Rough figures, taken from calculations and perturbed at random

Compound  Case  Method  Binding energy of the complex (neutral pair from neutral constituents, > 0 is attractive) [eV]
ferroelectric orthorhombic hafnium dioxide  carbon on the oxygen site adjacent to the oxygen vacancy (C_O–V_O)  approximate HSE06  3.26